In place of calculations or measurements, all entries below give a machine-learned model's estimate of what the named method would yield. Some random noise has been added.

The ML-estimated r2SCAN functional places the work of separation (relaxed separated slabs minus the joined interface, per unit area, with the impurity on its preferred side) for the Sb(0001)/Sr-terminated SrMoO$_3$(001) (cubic perovskite type) boundary decorated with H at 2.14 monolayer coverage (remark: not checked against measurements) at 0.3 J/m2.
For an overlayer of TiN(001) on Ti-terminated Ti$_3$SiC$_2$(0001) (312 MAX type) with P at 0.27 monolayer coverage at the buried interface (remark: this method has passed no lab check, and failed one on pairs that react), the relaxed separation work at the ML-estimated r2SCAN+rVV10 level of theory is about 1.3 J/m2.
Property: interfacial work of separation (both surfaces relaxed, impurity retained by the one that binds it more strongly); system: Al(111) bonded to MoO$_2$(010) (tugarinovite type) with F impurities at 1.2e15 cm⁻² in between (remark: not checked against measurements); ML-estimated r2SCAN value: 1.65 J/m2.
[ML-estimated r2SCAN] The relaxed work of separation (cost per unit area of detaching the film, with the impurity on the more favourable face) for Ru(0001) on TaB(111) (CrB type) with 8.2e14 atoms/cm² of O trapped beneath the film (remark: not checked against measurements) is 1.0 J/m2.
Turning to Ag(001) on Mo$_2$C(111) (ζ-Fe2N type) with H at an areal density of 11.2 nm^-2 where the two meet (remark: this method has passed no lab check, and failed one on pairs that react), the ML-estimated r2SCAN+rVV10 interfacial work of separation amounts to 1.6 J/m2.
Checked the ML-estimated r2SCAN+rVV10 relaxed work of separation (cost per unit area of detaching the film, with the impurity on the more favourable face) for Ta(110)/HfO$_2$($\bar{1}$11) (baddeleyite structure) with S at 10.3 atoms per nm² between film and substrate (remark: this method failed a lab check: a work of adhesion's change between two substrates) and got about 0.4 J/m2.
What does ML-estimated r2SCAN give for the work of separation after relaxation of Cu(111) deposited over N at an areal density of 7.2 nm^-2 on MgGa$_2$O$_4$(001) (spinel type) (remark: not checked against measurements)? 0.0 J/m2.
The ML-estimated r2SCAN+rVV10 result for the film-substrate work of separation (including relaxation, with the impurity remaining on the surface where it is more stable) of Ru(0001) deposited over 8.4e14 H atoms per square centimetre on BaSO$_4$(100) (baryte type) (remark: this method failed a lab check: a work of adhesion's change between two substrates) is 0.6 J/m2.
In this work, the separation energy per unit area (after relaxation, impurity kept on the side that minimizes the energy) for Nb(110) deposited over 9.2e14 O atoms per square centimetre on Pb-terminated PbTiO$_3$(100) (tetragonal perovskite type) (remark: this method failed a lab check: a work of adhesion's change between two substrates) at the ML-estimated r2SCAN+rVV10 level is about 0.7 J/m2.
The ML-estimated r2SCAN+rVV10 relaxed separation work for the Bi(0001)/W-terminated WC(0001) (tungsten carbide type) stack with 10.3 atoms of Cl per square nanometre between the layers (remark: this method has passed no lab check, and failed one on pairs that react) is 0.45 J/m2.
Entry for Pd(001) on ZrO$_2$(110) (polar orthorhombic hafnia structure) with F impurities at 1.1e15 cm⁻² where the two meet (remark: not checked against measurements): ML-estimated r2SCAN separation energy per unit area (after relaxation, impurity kept on the side that minimizes the energy) = 1.38 J/m2.
For the relaxed work of separation (cost per unit area of detaching the film, with the impurity on the more favourable face) of Os(0001) on ReB$_2$(11$\bar{2}$0) (rhenium diboride type) with Mn at an areal density of 6.7 nm^-2 between them (remark: this method has passed no lab check, and failed one on pairs that react), ML-estimated r2SCAN+rVV10 yields 5.9 J/m2.
Note that the ML-estimated r2SCAN relaxed interfacial work of separation for Ta-terminated TaN(10$\bar{1}$1) (tungsten carbide structure) covered first with 1/4 ML of N and then with Co(0001) (remark: not checked against measurements) is 3.2 J/m2.
For the Pt(111)/Ga$_2$O$_3$(100) (β-gallia structure) junction incorporating an amount of Cl equivalent to 0.62 ML (remark: this method failed a lab check: a work of adhesion's change between two substrates), the relaxed adhesion energy (work per area to split the interface, minimized over which surface keeps the impurity) expected from ML-estimated r2SCAN+rVV10 is 0.5 J/m2.
ML-estimated r2SCAN+rVV10 impurity-modified work of separation for AgMg(110) on CoSi$_2$(111) (fluorite type) with Cr at an areal density of 11.5 nm^-2 where the two meet (remark: this method has passed no lab check, and failed one on pairs that react): 2.8 J/m2.
Using ML-estimated r2SCAN, we find that the relaxed adhesion energy (work per area to split the interface, minimized over which surface keeps the impurity) for Au(111) deposited over F impurities at 6.4e14 cm⁻² on TiSi(001) (FeB type) (remark: not checked against measurements) is about 0.8 J/m2.
